Neural-network predictions for real and hypothetical materials (not simulated directly).

a-Si21.6Mg14.3Al2.7O61.5; ML-r²SCAN with HSE06's shift (remark: a learned potential made the glass; this method failed a lab check); estimated Tauc gap 6.1 eV
amorphous Ge26As8Te66; ML-r²SCAN with HSE06's shift (remark: a learned potential made the glass; this method failed a lab check); estimated Tauc gap 0.6 eV
amorphous silicon-antimony-selenium (9 at.% Si, 68 at.% Sb and 23 at.% Se); ML-r²SCAN with HSE06's shift (remark: a learned potential made the glass; this method failed a lab check); estimated Tauc gap 0.3 eV
amorphous Hf71Si18Ni11 oxide; ML-r²SCAN with HSE06's shift (remark: a learned potential made the glass; this method failed a lab check); estimated Tauc gap 5.1 eV
amorphous indium-tellurium-selenium (6 at.% In, 35 at.% Te and 59 at.% Se); ML-r²SCAN with HSE06's shift (remark: a learned potential made the glass; this method failed a lab check); estimated Tauc gap 0.8 eV
amorphous germanium-arsenic-tellurium (49 at.% Ge, 32 at.% As and 19 at.% Te); ML-r²SCAN with HSE06's shift (remark: a learned potential made the glass; this method failed a lab check); estimated Tauc gap 0.4 eV
amorphous germanium-silicon-phosphorus-selenium (13 at.% Ge, 10 at.% Si, 3 at.% P and 74 at.% Se); ML-r²SCAN with HSE06's shift (remark: a learned potential made the glass; this method failed a lab check); estimated Tauc gap 1.8 eV
a-Si25.2B7.8Mg2.5O64.5; ML-r²SCAN with HSE06's shift (remark: a learned potential made the glass; this method failed a lab check); estimated Tauc gap 7.6 eV
amorphous germanium-tellurium-selenium (17 at.% Ge, 79 at.% Te and 4 at.% Se); ML-r²SCAN with HSE06's shift (remark: a learned potential made the glass; this method failed a lab check); estimated Tauc gap 0.6 eV
amorphous silicon-arsenic-tellurium-sulfur (31 at.% Si, 17 at.% As, 43 at.% Te and 9 at.% S); ML-r²SCAN with HSE06's shift (remark: a learned potential made the glass; this method failed a lab check); estimated Tauc gap 1.2 eV
amorphous Zr41Co32Y27 oxynitride with 33% N; ML-r²SCAN with HSE06's shift (remark: a learned potential made the glass; this method failed a lab check); estimated Tauc gap 3.2 eV
amorphous antimony-tellurium-sulfur (36 at.% Sb, 48 at.% Te and 16 at.% S); ML-r²SCAN with HSE06's shift (remark: a learned potential made the glass; this method failed a lab check); estimated Tauc gap 0.8 eV
a-Hf13.2Ga8.3Zr7.6Si5.6O65.3; ML-r²SCAN with HSE06's shift (remark: a learned potential made the glass; this method failed a lab check); estimated Tauc gap 5.4 eV
amorphous In49Nb9Te42; ML-r²SCAN with HSE06's shift (remark: a learned potential made the glass; this method failed a lab check); estimated Tauc gap 0.7 eV
amorphous Bi47Zr40Se13 oxide; ML-r²SCAN with HSE06's shift (remark: a learned potential made the glass; this method failed a lab check); estimated Tauc gap 3.7 eV
a-Si26.5Pb10.3O63.2; ML-r²SCAN with HSE06's shift (remark: a learned potential made the glass; this method failed a lab check); estimated Tauc gap 4.6 eV